Machine-learning estimates, not calculations

Compound, Case, Method, Remark, Transition level below conduction band (+1/-1) [eV]
α-aluminum(III) oxide, beryllium–antimony complex (Be_Al–Sb_Al), ML-predicted HSE06, shallow levels aren't counted, 3.06